Throughout this document, values are a machine-learned model's estimates of what the named functional would produce, not calculations or measurements. Some random noise has been added.

The ML-predicted HSE06 number for the defect-pair binding energy (all species neutral, positive for attraction) of a complex of Br substituting for C and Na substituting for Si at nearest-neighbour separation in 4H-SiC is about 4.83 eV.
If ML-predicted HSE06 is used for the vacancy-dopant cluster Sn4V in Ge (Fd-3m) after capturing one Ta atom in an interstitial position, the resulting neutral-interstitial binding energy is 2.20 eV.
With exchange and correlation described by ML-predicted HSE06, the binding energy (drop in energy from two distant neutral defects to one neutral pair) for P substituting for Al with an interstitial Pt atom as its nearest neighbour in wurtzite AlN is about 2.3 eV.
Method: ML-predicted r2SCAN; property: bulk-to-interface segregation energy; structure: Mg at a site normally held by Si where Hf3Si2 (U3Si2 type) meets Si(111) (remark: an idealized interface); value: -2.8 eV.
For Si containing the Ru_i defect and Pt substituting for Si as nearest neighbours (remark: all defects neutral), ML-predicted HSE06 gives the pairwise binding energy as 1.49 eV.
The binding energy (neutral pair relative to its separate neutral parts, positive if bound) for the nearest-neighbour pair of a vacant lattice site and one Ti atom in place of a host Si atom in silicon, according to ML-predicted HSE06, is 3.02 eV.
At the ML-predicted HSE06 level, the defect-defect binding energy for the Cu_Si substitutional defect in the first coordination shell of one La atom in place of a host Ge atom in SiGe, ordered as zinc blende (the real alloy is random) (remark: all defects neutral) is 1.89 eV.
Applied to Cr on Si(111) with the Be-on-Si substitution at the interface (remark: an idealized interface), ML-predicted r2SCAN gives the interfacial segregation energy as -1.9 eV.
